Surrogate-model predictions

When a nearest-neighbor pair of substitutional W on the Hf sublattice and B replacing a Hf atom in monoclinic HfO2 is calculated with surrogate HSE06 (remark: shallow levels aren't counted), the transition level above valence band (+1/0) is 3.23 eV.

We ran ML-HSE06 on the nearest-neighbour configuration of the Cr_i defect and the H_i defect in bixbyite In2O3 (remark: shallow levels aren't counted) and found that its transition level above valence band (+2/+1) is 1.98 eV.

We ran estimated HSE06 on S on O's site next to interstitial Cr in alpha-quartz GeO2 (P3121) (remark: shallow levels aren't counted) and found that its transition level for 0/-1 relative to the VBM is 5.4 eV.

When the nearest-neighbour configuration of the Be_Al substitutional defect and C on the Al sublattice in α-Al2O3 is calculated with ML-predicted HSE06 (remark: shallow levels aren't counted), the position of the -2/-4 level above the VBM is 6.55 eV.

We ran ML-estimated HSE06 on the first-neighbour pair formed by C on the O sublattice and Be occupying one Ti site in rutile TiO2 (P42/mnm) (remark: shallow levels aren't counted) and found that its transition level for +4/+2 relative to the VBM is 2.2 eV.

We ran estimated HSE06 on antimony replacing a carbon atom beside a magnesium atom occupying a carbon site in diamond (remark: shallow levels aren't counted) and found that its ε(+1/0) − E_V is 3.18 eV.

When the nearest-neighbour configuration of In at a site normally held by Si and Ga on the Si sublattice in beta-Si3N4 (P63/m) is calculated with ML-HSE06 (remark: shallow levels aren't counted), the -1/-2 level, VBM-referenced is 1.43 eV.

We ran ML-estimated HSE06 on a single P atom replacing Ga directly beside one Cr atom in an interstitial position in monoclinic Ga2O3 (remark: shallow levels aren't counted) and found that its energy of the +1/0 transition above the valence band top is 3.75 eV.

When a V_Si vacancy beside substitutional Pd on the Ge sublattice in zinc-blende SiGe (F-43m) (an ordered alloy) is calculated with estimated HSE06 (remark: shallow levels aren't counted), the transition level above valence band (0/-1) is 0.37 eV.

We ran ML-predicted HSE06 on Sn at a site normally held by C as a nearest neighbour of B occupying one C site in 4H-SiC (remark: shallow levels aren't counted) and found that its +1/0 charge-state transition energy above the VBM is 1.07 eV.

When an extra N atom between lattice sites paired with a single K interstitial at nearest-neighbour distance in wurtzite BeO is calculated with ML-predicted HSE06 (remark: shallow levels aren't counted), the energy of the +1/0 transition above the valence band top is 2.98 eV.

When As on the O site paired with a Be atom at an interstitial site in low quartz (SiO2) is calculated with surrogate HSE06 (remark: shallow levels aren't counted), the thermodynamic +2/+1 level above the valence band is 1.21 eV.